Im-3m Nb(110) on P21/m Pt6Si5(001) by ML-r²SCAN+rVV10 (remark: this method failed a lab check) -> work of separation (WoS) 4.40 J m⁻²
cubic Si(110)/P-Ti3AlC(100) interface by ML-r²SCAN+rVV10 (remark: this method failed a lab check) -> work of separation (WoS) 2.94 J m⁻²